Estimated by a model fitted to DFT

film of I41/amd MoB(001) on Im-3m Fe(100)
functional: estimated r²SCAN+rVV10
interface separation energy: 4.91 J m⁻²